# Estimates from a network trained on simulations for known or invented materials (not calculations)

Co10Cu2NiSb4 [I-4m2, tetragonal] | ML-r²SCAN | hydrostatic bulk modulus 143 GPa
MnPd4Pt [Cmmm, orthorhombic] | ML-r²SCAN | hydrostatic bulk modulus 183 GPa
AgSbSe2 [P21/c, monoclinic] | ML-r2SCAN+rVV10 | hydrostatic bulk modulus 27 GPa
Cr2F3 [Imm2, orthorhombic] | ML-r²SCAN | hydrostatic bulk modulus 42 GPa
Al2AuY [Cmcm, orthorhombic] | ML-r²SCAN | hydrostatic bulk modulus 98 GPa
Mg8Al7Ga6Ni3Ag2F [P1] | ML-r²SCAN | hydrostatic bulk modulus 80 GPa
Ni2Bi3V(PO4)6 [R3] | ML-r2SCAN+U | hydrostatic bulk modulus 76 GPa
NH4Co(HCO2)F2 [C2/c, monoclinic] | ML-r2SCAN+U+rVV10 | hydrostatic bulk modulus 40 GPa
Al6La12Zn [Im-3, cubic] | ML-r²SCAN | hydrostatic bulk modulus 35 GPa
Mn7Ti5 [P-3m1, trigonal] | ML-r²SCAN | hydrostatic bulk modulus 73 GPa
Sc3InSe2 [Immm] | ML-r²SCAN | hydrostatic bulk modulus 74 GPa
Al3BiGe2PtSr2 [Amm2, orthorhombic] | ML-r²SCAN | hydrostatic bulk modulus 60 GPa
BaMgGa2Al2 [P-3m1] | ML-r²SCAN | hydrostatic bulk modulus 49 GPa
NaCuAsO4 [I-4] | ML-r²SCAN | hydrostatic bulk modulus 48 GPa
Ag2AlInPt2Ti2 [P-4m2, tetragonal] | ML-r²SCAN | hydrostatic bulk modulus 156 GPa
KOsO3 [R-3c] | ML-r²SCAN | hydrostatic bulk modulus 154 GPa
CaGa4Mg [P-6m2, hexagonal] | ML-r²SCAN | hydrostatic bulk modulus 57 GPa
AuCa2Ga3 [Pmm2, orthorhombic] | ML-r²SCAN | hydrostatic bulk modulus 54 GPa
Cu2ScSe4Zn [I-42m, tetragonal] | ML-r²SCAN | hydrostatic bulk modulus 62 GPa
C4F4KO12Rb3Tl4 [P1, triclinic] | ML-r2SCAN+U | hydrostatic bulk modulus 26 GPa
KYSiSe4 [P21] | ML-r2SCAN+rVV10 | hydrostatic bulk modulus 23 GPa
Au3B54Ca2Sc3Si13 [P41, tetragonal] | ML-r²SCAN | hydrostatic bulk modulus 178 GPa
Al4BaTa5Y [P4/nmm, tetragonal] | ML-r²SCAN | hydrostatic bulk modulus 65 GPa
B18H36N8O8S2 [P-1] | ML-r2SCAN+rVV10 | hydrostatic bulk modulus 14 GPa
B2IrRhSr [I-4m2, tetragonal] | ML-r²SCAN | hydrostatic bulk modulus 92 GPa
MgPtYb4 [F-43m, cubic] | ML-r²SCAN | hydrostatic bulk modulus 38 GPa
GeMgRh4Zn2 [P4/mmm, tetragonal] | ML-r²SCAN | hydrostatic bulk modulus 188 GPa
YAsO2S [P21/m] | ML-r²SCAN | hydrostatic bulk modulus 73 GPa
Fe4Ge7Ni4Sb8Zr [R3m, rhombohedral] | ML-r²SCAN | hydrostatic bulk modulus 104 GPa
MoPt4V [Pmmm, orthorhombic] | ML-r²SCAN | hydrostatic bulk modulus 270 GPa
CaPd4In [F-43m] | ML-r²SCAN | hydrostatic bulk modulus 119 GPa
Al9Ca4Mn2Ni6Sn3 [Imm2, orthorhombic] | ML-r²SCAN | hydrostatic bulk modulus 86 GPa